Estimates, from a fitted model

ML-estimated phononic thermal conductivity [W/mK]:
TiSeO is 3.83
LuNi<sub>0.9</sub>Co<sub>0.1</sub>Sb is 4.02
CdIn<sub>4</sub>Sb<sub>4</sub>S is 3.06
Co0.13Ni1.87Sb is 2.43
MgCr<sub>6</sub>Sb<sub>4</sub> is 3.01
Ni<sub>3</sub>AlSb<sub>3</sub> is 3.31
Te<sub>0.85</sub>Ge<sub>0.15</sub> is 0.93
HgHoRbTe3 is 0.57
InSnTe3 is 0.76
RuGe0.18Sb2Te0.82 is 1.31
Ba<sub>6</sub>Zr<sub>5</sub>S<sub>16</sub> is 1.36
Ta<sub>3</sub>Ga<sub>2</sub>Si<sub>3</sub>Ir<sub>3</sub>Ru is 4.03
Pr<sub>0.81</sub>Nd<sub>0.09</sub>Fe<sub>4</sub>Sb<sub>12</sub> is 1.20
Eu<sub>0.8</sub>Ba<sub>0.2</sub>Cu<sub>1.82</sub>Sb<sub>2</sub> is 1.32
ScSnRh is 4.46
Cd<sub>4</sub>Ge<sub>2</sub>Bi<sub>3</sub>SbSe<sub>13</sub> is 0.495